Output of a DFT surrogate for materials that may not exist:

Crystal  Space group  Case  Functional  Energy of adsorption of CO from the Heyd–Scuseria–Ernzerhof (HSE06) functional [eV]
Sr2MgZn3P4  P-3m1  (02-21) surface  an ML model of the study of adsorption in HSE06 (starting from r²SCAN's structures)  -0.35